Estimates, from a fitted model

# ML-estimated atomic volume Ω [Å³]; ML-estimated melting point [K]; ML-estimated total thermal conductivity [W m⁻¹ K⁻¹]; ML-estimated polycrystalline bulk modulus [GPa]; ML-estimated Debye temperature [kelvins]
Er2O10Si3Sr: 12.85 1900 2.11 123 471
V₃Co₂H₁₄C₄N₂O₁₂: 9.40 730 1.98 39.5 403
CdAs₂Se₄: 25.4 740 0.95 27.4 179
CsSn₂P₃O₁₂: 13.90 1500 4.11 61 431
LiDyNi₆O₈: 9.89 1900 4.29 174 517
LaGa₅BrO₁₁: 13.12 1600 2.30 124 419
Co₂₁N₆W₂: 10.24 1400 2.95 237 428
CaFeAlO₄: 12.09 1700 5.3 129 568